Machine-learning estimates, not calculations

[estimated r2SCAN+rVV10] Fd-3m LaMg2(111) on I4/mcm Zr2Ni(110): work of separation W_sep = 2.31 J m⁻²